Zn5TeSe3S [P-4m2], (112) surface; an ML model of the study of adsorption in HSE06+D4 (starting from r2SCAN's structures); E_ads of CO (HSE06+D4) -0.46 eV